Values estimated by a neural network (not calculations):

At the ML-DFT-r2SCAN level, the (331) surface plane of Pt2SnTe (Fm-3m) shows an E_vac − EF of 4.54 eV.